La3AuSnSe7 (P63) by ML-r2SCAN+rVV10 => shear modulus 26.8 GPa
Al31BN32 (P-43m, No. 215) by ML-r2SCAN meta-GGA => E_f -1.56 eV/atom
Gd2GeAt2 (P-3m1, No. 164), (01-12) surface plane, from the bulk band edges by ML-r2SCAN meta-GGA => ionization potential (IP) 4.41 eV
Y4Sc2Zn3C3 (C2/c), (11-2) surface by ML-RPBE => DFT (RPBE) adsorption energy for H* -0.93 eV
Bi5Ge4 (I-4m2, No. 119) by ML-r2SCAN meta-GGA => E_f 0.18 eV/atom
film of AgMg(110) on ZrO2(001) (tetragonal zirconia type) by ML-r2SCAN+rVV10 with HSE06 band edges => electron Schottky barrier 0.82 eV
Cs4Sr5CuSe10 (P1, No. 1) by ML-r2SCAN+rVV10 => predicted band gap 0.27 eV
Ba3AuO4 (Cmmm, No. 65) by ML-r2SCAN meta-GGA => electron effective mass 2.37 mₑ
film of Bi(0001) on MnP-type PtSi(011) by ML-r2SCAN+rVV10 (remark: this method failed a lab check) => interface separation energy 0.93 J m⁻²
KNa2P3O9 (P-1, No. 2), magnesium substitutional on sodium (MgNa), in the growth that favours it most by ML-r2SCAN with HSE06 band edges (remark: further charges may be stable) => defect formation energy E^f for a mid-gap Fermi level 0.49 eV
CaGa2Si2P2 (R-3m, No. 166) by ML-HSE06 hybrid DFT => predicted band gap 0.76 eV
CaMn2I6 (P-31m, No. 162) by ML-r2SCAN+U+rVV10 => mh* 1.75 mₑ
Ta5BW4C (Cmmm), (150) surface by ML-r2SCAN meta-GGA => surface energy 3.42 J m⁻²
CdSe/ZnSe heterostructure (substrate: GaAs(001)) by ML-HSE06+SOC (remark: this method failed a lab check) => valence band lineup (first layer measured from the second layer) 0.23 eV
BeSiN2 (Pna21, No. 33), sodium interstitial defect (Na_{i}) by an ML model of the study of a defect (r2SCAN, against HSE06's band edges, with one trapped carrier's self-interaction removed) (remark: further charges may be stable) => ΔHf of the defect at EF = E_VBM + Eg/2 in its most favorable growth limit 5.92 eV
two-layer PbBi2Se4 slab by ML-r2SCAN+rVV10 (remark: this method failed a lab check) => separation energy per unit area 0.294 J m⁻²
film of Ru(0001) on rock salt-type NaF(001) by ML-r2SCAN+rVV10 with HSE06 band edges => electron Schottky barrier 4.35 eV
film of NiAl(110) on rock salt-type LiCl(001) by ML-r2SCAN+rVV10 (remark: this method failed a lab check) => interface separation energy 0.25 J m⁻²
ScV2 (P6/mmm, No. 191), V–Sc antisite pair, charge: 0 by ML-r2SCAN meta-GGA => defect formation energy E_form of a closely spaced antisite pair 1.25 eV
glassy Fe0.58Mo0.31Ni0.11 by ML-r2SCAN meta-GGA (remark: a learned potential made the glass) => dens. 8.75 g/cc
K3HfS3 (C2/m) by ML-r2SCAN+rVV10 (remark: without LO-TO splitting) => top zone-centre optical mode 381 cm⁻¹
Ba2CaGa6O12 (R-3c, No. 167), (10-14) surface plane, from the bulk band edges by ML-HSE06 hybrid DFT => ionization potential (IP) 7.10 eV
WS2(0001) with a SrMoO4(001) overlayer by ML-r2SCAN+rVV10 with HSE06 band edges => valence band lineup (film measured from the substrate) -2.78 eV
LaNdH2O2 (P4/nmm, No. 129) by ML-HSE06 hybrid DFT => high-frequency dielectric constant 4.45
Ba2MgAu4Ge3 (P-4m2) by ML-DFT (PBEsol) => E_f -0.57 eV/atom
TaRuOsIn (F-43m, No. 216) by ML-r2SCAN+rVV10 => E_f -0.30 eV/atom
ordered Nb1.5Ta0.5N (Cmcm, No. 63), (011) surface plane by ML-r2SCAN meta-GGA => workfunction 3.95 eV
GaBa (I-43m, No. 217) by ML-r2SCAN, quasi-harmonic to first order => direction-averaged linear expansion coefficient αL(300 K) computed with the r2SCAN functional 19.3 ×10⁻⁶ K⁻¹
crystalline ScZrN2 on amorphous HfO2 with 7 O/nm² between them by ML-r2SCAN meta-GGA (remark: a learned potential made the glass) => unrelaxed work of adhesion 3.71 J m⁻²
CoAl(110) on SiO2(100) (rutile structure) by ML-r2SCAN+rVV10 (remark: this method failed a lab check) => interface separation energy 0.29 J m⁻²
ordered K0.5Rb0.5ZnAs0.5P0.5 (Cm, No. 8) by ML-HSE06 hybrid DFT => predicted band gap 1.33 eV
Mo3Au2GeSi3 (C2) by ML-HSE06 hybrid DFT => predicted band gap 0.00 eV